Approximate values from a learned model for materials that may not exist (not first-principles results)

Al2MgSe4 [F-43m] / ML-DFT-HSE06 / predicted energy band gap: 2.44 eV
amorphous Ge31Sb13Te56 / ML-r²SCAN with HSE06's shift (remark: a learned potential made the glass; this method failed a lab check) / predicted optical band gap Eg from the Tauc plot: 0.48 eV
Nb2CuLaO7Br [Pbam] / ML-r²SCAN+U / predicted energy band gap: 1.23 eV
Ag3Rb2K4Sb3O12 [Pnn2] / ML-r²SCAN+rVV10 / conduction-band effective mass: 0.52 mₑ
PtLa3Ge2 [Pnma], (101)-oriented surface / ML-RPBE / ΔE_ads(NH) at the RPBE level: -1.25 eV
amorphous Fe70Ge30 oxynitride with 16% N / ML-DFT-r2SCAN (remark: a learned potential made the glass) / zero-frequency dielectric constant: 12.6
bilayer Bi2Te2Se / ML-r²SCAN+rVV10 (remark: this method failed a lab check) / separation energy per unit area: 0.294 J/m2
CdSe [F-43m] / ML-r²SCAN+rVV10 / orientation-averaged linear expansion coefficient α(300 K): 3.4 10⁻⁶/K
Ta2NbC3 [I4/mmm] / ML-DFT-r2SCAN / bulk modulus B: 329 GPa
wurtzite-type AlN(11−20) with an Os(0001) overlayer / ML-r²SCAN+rVV10 with HSE06 band edges / n-SBH: 3.16 eV
ZrLu2CaSeS5 [Cm] / ML-r²SCAN and r²SCAN+rVV10 / εs: 15.7
beryllium arsenide [Ia-3] / ML-r²SCAN+rVV10 / bulk modulus B: 86 GPa
lanthanum indium oxide [Pm-3m] / ML-DFT-r2SCAN / shear elastic modulus: 68 GPa
MnIO2 [R-3m], (02-21) surface / ML-DFT-r2SCAN / specific surface energy: 0.21 J/m2
CdCr6K3GeTe14 [R-3m] / ML-DFT-r2SCAN / bulk modulus B: 33.3 GPa
Ni2Si on ZnTe(110) / ML-DFT-r2SCAN / interface energy per unit area: 1.56 J/m2
Cu15Si4(110) [I-43d] on top of ScPdSb(110) [F-43m] / ML-r²SCAN+rVV10 (remark: this method failed a lab check) / work of separation per unit area: 2.32 J/m2
MgP [P-62m] / ML-r²SCAN+rVV10 / conduction-band effective mass: 0.28 mₑ
Na6SrLa3Sc5S16 [P1] / ML-DFT-r2SCAN / conduction-band effective mass: 1.11 mₑ
CsOH [P21/c], (001) surface, from the bulk band edges / ML-DFT-HSE06 / E_vac − E_VBM: 4.79 eV
MoHf [Cm] / ML-DFT-r2SCAN / Drude plasma energy ħΩ_p: 4.18 eV
RuCoPd4 [I422] / ML-DFT-r2SCAN / predicted energy band gap: 0.00 eV
V3FeO [Cmcm], (001)-oriented surface / ML-DFT-PBEsol / vacuum work function: 4.15 eV
amorphous Si55Sr21Hf15Al9 oxynitride with 41% N / ML-r²SCAN with HSE06's shift (remark: a learned potential made the glass; this method failed a lab check) / predicted optical band gap Eg from the Tauc plot: 4.34 eV
V4Nb2Mn2Ge3O17 [Cmcm] / ML-r²SCAN+U / mh*: 12.5 mₑ
Re2Ta3 [I4/mmm], (001)-oriented surface / ML-DFT-r2SCAN / vacuum work function: 3.85 eV
Zn4CdSe4S [Imm2], substitutional silver impurity at the zinc site (Ag_Zn), Δμ at the growth limit of lowest defect ΔHf / ML-r²SCAN with HSE06 band edges (remark: further charges may be stable) / formation energy (EF = Eg/2): 0.36 eV
RuSc6F2 [R-3] / ML-DFT (LDA) / shear elastic modulus: 26.2 GPa
Cu4Lu3Ge4 [Immm], (011)-oriented surface / ML-DFT-r2SCAN / vacuum work function: 3.91 eV
V4Cu5Pd8O22 [Pc] / ML-r²SCAN+U / predicted energy band gap: 0.18 eV
amorphous magnesium silicon oxide (Si/(Mg+Si) = 0.31) / an ML model of a learned potential / ρ: 2.81 g cm⁻³
CaMg5As4 [P-3m1] / ML-DFT-r2SCAN / mh*: 0.44 mₑ